Approximate values from a learned model.

Q: What does ML-r2SCAN+rVV10 with HSE06 band edges give for Fm-3m RbH(100) on Pmc21 AlInN2(100) [wurtzite (11-20)]?
A: The valence offset (film less substrate) is -1.8 eV.